Estimates for ideal, clean interfaces

With surrogate r2SCAN+rVV10, we obtain for cubic Li (110) on an orthorhombic Pd3Te2 (110) substrate a W_sep of 2.16 J/m².
Calculations on hexagonal WC (10-11) on a trigonal GeO2 (10-10) substrate with surrogate r2SCAN+rVV10 (remark: this method failed a lab check: work of separation) yield a W_sep of 3.85 J/m².